These calculated values have been blurred a little, so none is exact.

Using approximate DFT-r2SCAN, we find that the three-dimensional diffusion barrier (upper limit) for Ar migration by the interstitial mechanism in InGaZnO4 (P2/m, ordered crystalline, charge 0) is about 2.98 eV.
Result for diffusion of Hf-site Mg via Hf vacancies in hafnium oxide (Pca2_1, #29, polar orthorhombic, q=-6) (remark: The guest and the vacancy have formal charges of one sign, so they may repel, and be kept together only by the definition), approximate DFT-r2SCAN level, three-dimensional diffusion barrier (upper limit): about 3.37 eV.
For reference, the approximate DFT-r2SCAN three-dimensional diffusion barrier (upper limit) for Be migration by the interstitial mechanism in SnO (P4/nmm, tetragonal, charge +2) is 1.89 eV.
We report the approximate DFT-r2SCAN upper bound on the migration barrier in the (1 0 0) plane for diffusion of Zr-site La via Zr vacancies in zirconia (P2_1/c, #14, monoclinic, q=-5) as 3.2 eV.
In approximate DFT-r2SCAN, the three-dimensional diffusion barrier (upper limit) associated with Sn migration by the vacancy mechanism in SiC (P63mc, 4H, on Si's site, paired with a vacancy of Si, charge -2, unpaired electrons: 2) is about 4.43 eV.
For reference, the approximate DFT-r2SCAN three-dimensional diffusion barrier (upper limit) for diffusion of Hf-site Sc via Hf vacancies in hafnium oxide (Pca2_1, #29, polar orthorhombic, q=-5) (remark: The guest and the vacancy have formal charges of one sign, so they may repel, and be kept together only by the definition; The r2SCAN search in 96 sites also met a path whose top is at only about 2.2 eV) is about 4.15 eV.
Next is Fe_i diffusion in beryllium oxide (P6_3mc, #186, wurtzite, q=0, unpaired electrons: 2), where approximate DFT-r2SCAN puts the three-dimensional diffusion barrier (upper limit) at 1.20 eV.
Note that the approximate DFT-r2SCAN upper bound on the migration barrier in the (0 1 0) plane for Br migration by the interstitial mechanism in HfZrO4 (Pc, ordered ferroelectric, charge +1) is 1.90 eV.
